ML-r2SCAN meta-GGA gives a-Co<sub>0.58</sub>Fe<sub>0.16</sub>Ga<sub>0.07</sub>B<sub>0.19</sub> (remark: a learned potential made the glass) a density of 8.14 g/cm³. ML-HSE06 hybrid DFT gives a potassium interstitial in K<sub>3</sub>GeSe<sub>3</sub> (C2/m) (remark: further charges may be stable) a transition level above valence band (+1/0) of 2.44 eV. ML-r2SCAN+rVV10 predicts that Ba<sub>2</sub>Ca<sub>2</sub>Sb<sub>2</sub>Se (P6<sub>3</sub>/mmc) (remark: without LO-TO splitting) has a highest zone-center phonon of 259 cm⁻¹. ML-r2SCAN meta-GGA predicts that the (110) surface of Bi2B6O9 (C2) (from the bulk band edges) has an ionization energy of 5.00 eV. ML-r2SCAN meta-GGA predicts that Zr<sub>3</sub>Cu<sub>4</sub> (I4/mmm) has a predicted band gap of 0.00 eV. ML-r2SCAN meta-GGA gives amorphous Zn45In28Mg27 oxide (remark: a learned potential made the glass) a static dielectric constant of 12.8. ML-r2SCAN meta-GGA gives non-crystalline Al<sub>0.44</sub>Mg<sub>0.36</sub>Si<sub>0.2</sub>O<sub>1.42</sub> (remark: a learned potential made the glass) a predicted gap with tail states of 4.00 eV. an ML model of the study of adsorption in HSE06+D4 (starting from r2SCAN's structures) predicts that Pr<sub>3</sub>NiTe (11-1) (P2<sub>1</sub>/m) has an adsorption energy of H by HSE06+D4 of -1.06 eV. ML-r2SCAN+rVV10 with HSE06 band edges gives Pa-3 ZnSe<sub>2</sub>(100) on an Im-3 IrP<sub>3</sub>(100) substrate a valence offset (film less substrate) of -0.87 eV. ML-r2SCAN meta-GGA gives HgSeS3 (P31) an electronic permittivity of 6.81. ML-r2SCAN meta-GGA predicts that Mn<sub>3</sub>ReOs<sub>3</sub>Rh (Cmmm) has a bulk modulus of 245 GPa. ML-r2SCAN meta-GGA gives Ca<sub>2</sub>Pd<sub>6</sub>Ir (R-3m) a bulk modulus of 131 GPa. ML-r2SCAN with HSE06 band edges gives Mg<sub>2</sub>Er deposited on 6H-SiC(0001) (remark: this method failed a lab check; 4f levels left out) an electron barrier of 0.98 eV. ML-r2SCAN meta-GGA predicts that Ba<sub>2</sub>Sr<sub>2</sub>Cu (P4/mmm) has a bulk modulus of 13.9 GPa. ML-HSE06 hybrid DFT predicts that Na<sub>5</sub>Y<sub>2</sub>Ni<sub>2</sub>B<sub>4</sub>O<sub>14</sub> (P2<sub>1</sub>/c) has an electronic permittivity of 3.67. ML-r2SCAN meta-GGA gives OsO2 on AlGaAs2(110) an interface energy of -3.70 J/m².